# Predictions of a model fitted to DFT for materials that may not exist

| Formula | Functional | Interface dipole [eV] |
|---|---|---|
| hexagonal beryllium oxide (112̄0) on top of half-Heusler TmNiSb(100) | ML-r2SCAN+rVV10 | -0.40 |
| monoclinic zinc pyrovanadate (110) on top of trirutile zinc antimonate (101) | ML-r2SCAN+rVV10 | -0.37 |
| hexagonal manganese telluride (0001) on top of tetragonal SrAu₂O₄(112) | ML-r2SCAN+rVV10 | -0.41 |
| orthorhombic SRO(101) on top of hexagonal molybdenum diselenide (0001) | ML-r2SCAN+rVV10 | 0.12 |